These calculated values have been blurred a little, so none is exact.

Within approximate r²SCAN, the segregation energy at the most favorable site for Al alloyed with Bi (T = 700 K) comes to -1.42 eV.
The approximate r²SCAN data give the segregation energy at the most favorable site for Rh in Au at 550 K as 0.0 eV.
Our approximate r²SCAN estimate of the segregation energy at the most favorable site for Ni in Mo at 550 K is about -1.5 eV.
The predicted segregation energy at the most favorable site for Au alloyed with Nb (T = 500 K), using approximate r²SCAN, is -0.27 eV.
Approximate r²SCAN puts the segregation energy at the most favorable site for Ag alloyed with Ta (T = 500 K) at -0.12 eV.
The approximate r²SCAN functional places the segregation energy at the most favorable site for Au alloyed with Cd (T = 850 K) at about -0.69 eV.
At the approximate r²SCAN level, the segregation energy at the most favorable site for W alloyed with Ge (T = 400 K) is about -2.17 eV.
Question: For Rh alloyed with N (T = 650 K), what is the segregation energy at the most favorable site in approximate r²SCAN? Answer: about -1.36 eV.
Estimated segregation energy at the most favorable site for Cu alloyed with Os (T = 550 K) (approximate r²SCAN): about -0.08 eV.
We consider Rh alloyed with Os (T = 550 K), for which the approximate r²SCAN segregation energy at the most favorable site is about 0.00 eV.
Question: For Rh solute in hcp Co at 600 K, what is the segregation energy at the most favorable site in approximate r²SCAN? Answer: -0.53 eV.
The entry for Ir alloyed with S (T = 650 K) records the approximate r²SCAN segregation energy at the most favorable site as about -1.99 eV.
The approximate r²SCAN number for the segregation energy at the most favorable site of Mo alloyed with Cd (T = 500 K) is about -1.18 eV.
For Ti alloyed with Re (T = 750 K), the approximate r²SCAN segregation energy at the most favorable site is about -0.70 eV.
System: Au alloyed with K (T = 650 K); functional: approximate r²SCAN; segregation energy at the most favorable site: about -0.86 eV.
If you need the segregation energy at the most favorable site for W alloyed with Zn (T = 750 K), approximate r²SCAN gives about -1.13 eV.
This section concerns Ta alloyed with Ba (T = 700 K), whose segregation energy at the most favorable site in approximate r²SCAN is -1.57 eV.
